A fitted model's guesses:

## Co(0001) coating on SrO-terminated SrTiO₃(001) (cubic perovskite type)
ML-r²SCAN+rVV10 results
remark: this method failed a lab check
W_sep: 1.00 J/m²

## CuZn(110) on Sr-ended SrZrO3(101) (orthorhombic perovskite structure)
ML-r²SCAN+rVV10 results
remark: this method failed a lab check
W_sep: 1.04 J/m²

## Ir(111) coating on BiOCl(001) (matlockite type)
ML-r²SCAN+rVV10 results
remark: this method failed a lab check
W_sep: 0.45 J/m²

## Au(001) coating on ZrC(001) (rock salt type)
ML-r²SCAN+rVV10 results
remark: this method failed a lab check
W_sep: 2.20 J/m²

## Nb(110) coating on BN(0001) (layered boron nitride structure)
ML-r²SCAN+rVV10 results
remark: this method failed a lab check
W_sep: 0.65 J/m²

## CuAu(101) coating on Sc-terminated ScB₂(11−21) (aluminium diboride type)
ML-r²SCAN+rVV10 results
remark: this method failed a lab check
W_sep: 2.48 J/m²

## Ni(111) coating on OsB₂(210) (ruthenium diboride type)
ML-r²SCAN+rVV10 results
remark: this method failed a lab check
W_sep: 3.84 J/m²

## Co(0001) coating on CoSi(110) (FeSi type)
ML-r²SCAN+rVV10 results
remark: this method failed a lab check
W_sep: 3.74 J/m²

## Ru(0001) coating on ZrC(001) (rock salt type)
ML-r²SCAN+rVV10 results
remark: this method failed a lab check
W_sep: 3.45 J/m²

## RuAl(110) coating on WSi₂(110) (molybdenum disilicide type)
ML-r²SCAN+rVV10 results
remark: this method failed a lab check
W_sep: 4.47 J/m²

## Pt(111) coating on MoSi₂(110) (molybdenum disilicide type)
ML-r²SCAN+rVV10 results
remark: this method failed a lab check
W_sep: 4.66 J/m²

## TiN(001) coating on Nb₂O₅(100) (B-type pentoxide type)
ML-r²SCAN+rVV10 results
remark: this method failed a lab check
W_sep: 1.39 J/m²